Estimates, from a fitted model

Each compound, then its ML-estimated bandgap [eV]
Al0.95In0.05As0.9Sb0.1: 1.9
Zn$_{0.982}$Cr$_{1.9258}$S$_{0.0802}$Al$_{0.004}$O$_{4}$ (Fd$\bar{3}$m): 3.0
Nb4GaO8: 0.40
CrBi$_{2}$N$_{2}$O$_{11}$: 2.6
Ag$_{2}$SrSnS$_{4}$ (I$\bar{4}$2m): 1.6
Mg$_{0.25}$Mn$_{0.75}$Cd$_{4}$S$_{5}$: 2.6
Ni$_{2}$S$_{7}$As$_{2}$: 1.2
Li$_{0.96}$Au$_{0.04}$CdCl$_{3}$: 5.0
SrIr$_{2}$O$_{6}$ (Pnma): 0.11
K$_{6}$SBr$_{4}$: 3.8
CsLaO$_{2}$: 4.5
Cs2NaTl0.8La0.2Cl6: 3.4
Ga5Ge(SrSe3)4: 2.4
Ti$_{0.05}$Sn$_{1.95}$WO$_{5}$: 2.6
Ca1.83Er0.038F1.17: 1.8
W$_{0.2}$Mo$_{0.8}$O$_{3}$: 2.7
Sr$_{3}$Zn$_{2}$Ag$_{2}$S$_{2}$O$_{5}$ (I4/mmm): 2.1
Ba1.5Sr0.5ZnWO6: 3.6
In$_{0.08}$Ga$_{0.8}$As$_{0.92}$P$_{0.2}$: 1.4
Sr$_{2}$MnTe$_{3}$ (Pnma): 2.0
GaAgSi3S8: 3.3
Cs2AgBi0.82Sb0.18Br6: 2.1
K$_{3}$TaS$_{3.8}$Se$_{0.2}$: 3.0
Rb2TiI6: 1.0